Approximate values from a learned model.

PSi₄N₂O₆Br₂ in No. 14 by ML-r²SCAN+rVV10 → conduction-band effective mass 4.7 m_e
OsSi₄As₄ in No. 1 by ML-r²SCAN → conduction-band effective mass 0.42 m_e
NiAs₂S₆ in No. 4 by ML-r²SCAN+rVV10 → conduction-band effective mass 1.44 m_e
AgScS₂ in No. 10 by ML-r²SCAN+rVV10 → conduction-band effective mass 0.73 m_e
CsBCl₃ in No. 58 by ML-r²SCAN+rVV10 → conduction-band effective mass 1.02 m_e
K₂Sr₈Te₉ in No. 166 by ML-r²SCAN+rVV10 → conduction-band effective mass 0.43 m_e
Mg₈MoSn₇Sb₁₅I in No. 1 by ML-r²SCAN+rVV10 → conduction-band effective mass 0.86 m_e
C₉H₆Fe₃O₉ in No. 11 by ML-r²SCAN+rVV10 → conduction-band effective mass 6.9 m_e
YNbO₄ in No. 13 by ML-r²SCAN → conduction-band effective mass 2.16 m_e
NaGd₂CuS₄ in No. 115 by ML-HSE06 with spin-orbit coupling where it matters, over all directions → conduction-band effective mass 0.56 m_e
NaBiO2 in Fdd2 by ML-r²SCAN+rVV10 → conduction-band effective mass 0.41 m_e
C₄H₆N₁₀ in No. 49 by ML-r²SCAN+rVV10 → conduction-band effective mass 3.8 m_e